Predictions of a model fitted to DFT for real and hypothetical materials (not simulated directly)

We ran ML-DFT (r2SCAN) on monoclinic Ge₄Mn₃Pd [C2/m, monoclinic] and found that its unscreened plasma energy of free electrons is 3.70 eV.